Estimates from a network trained on simulations for known or invented materials (not calculations)

When FrS2AtO8(110) surface in P4/n, no. 85 is calculated with ML-r2SCAN, the ionization energy is 6.85 eV.
When the (001) surface of YAgNb2O7 in I-4m2 is calculated with ML-r2SCAN, the ionization energy is 6.02 eV.
We ran ML-r2SCAN+U+rVV10 on AgP3O8(20-1) surface in C2/m, no. 12 and found that its ionization energy is 7.38 eV.
We ran ML-r2SCAN+rVV10 on the (311) facet of rubidium perchlorate (RbClO4) in F-43m, no. 216 and found that its ionization energy is 7.36 eV.
When ZnAl2SnN4(102) surface in I-42m, no. 121 is calculated with ML-r2SCAN, the ionization energy is 5.30 eV.
We ran ML-r2SCAN on Mg2TaO4(510) surface in C2221, no. 20 and found that its ionization energy is 3.29 eV.
When TiTa(PO4)3(11-20) surface in R3c, no. 161 is calculated with ML-r2SCAN, the ionization energy is 8.59 eV.
We ran ML-r2SCAN+rVV10 on the (001) surface of Y5Al2In3Te15 in P-1 and found that its ionization energy is 5.64 eV.
We ran ML-r2SCAN+rVV10 on the (100) surface of VON in Pbca and found that its ionization energy is 7.12 eV.
When ScSbO3(001) surface in P21/c, no. 14 is calculated with ML-r2SCAN, the ionization energy is 5.61 eV.
We ran ML-r2SCAN on TlPb2BiAsF5(11-20) surface in P3m1, no. 156 and found that its ionization energy is 4.64 eV.
We ran ML-r2SCAN on In4SnO4(210) surface in Pa-3, no. 205 and found that its ionization energy is 5.12 eV.